Estimates from a network trained on simulations for possibly hypothetical materials (not simulated directly):

With ML-DFT (r2SCAN), we obtain for Cu and P on each other's sites in Ca2Cu2P15 (R-3m) (charge: 0) an energy to exchange two nearby atoms of 1.74 eV. Calculations on a single Rb ↔ P site swap in Rb$_2$KP (F-43m) (charge: 0) with ML-DFT (r2SCAN) yield an energy to exchange two nearby atoms of 2.46 eV. Calculations on a single Bi ↔ Sc site swap in ScBi$_3$Te$_6$ (P2$_1$/m) (charge: 0) with ML-r²SCAN+rVV10 yield an energy to exchange two nearby atoms of 0.10 eV. With ML-DFT (r2SCAN), we obtain for a single S ↔ Bi site swap in Sc$_6$P$_3$Bi$_2$S (C2/m) (charge: 0) an energy to exchange two nearby atoms of 0.55 eV. Calculations on a single Pd ↔ Au site swap in PdAuSnSb (P3m1) (charge: 0) with ML-DFT (r2SCAN) yield an energy to exchange two nearby atoms of 0.27 eV. With ML-DFT (r2SCAN), we obtain for a single Pd ↔ Si site swap in Sr$_6$Zr$_2$Si$_{16}$PdAu$_3$ (Cccm) (charge: 0) an energy to exchange two nearby atoms of 0.48 eV. Calculations on a single Y ↔ La site swap in La$_3$Y$_3$Sc$_2$H$_2$S$_{11}$ (P1) (charge: 0) with ML-r²SCAN+rVV10 yield an energy to exchange two nearby atoms of 0.07 eV. With ML-DFT (r2SCAN), we obtain for a single Ag ↔ Ta site swap in Ag$_6$TaS$_8$ (Fm-3m) (charge: 0) an energy to exchange two nearby atoms of 1.27 eV.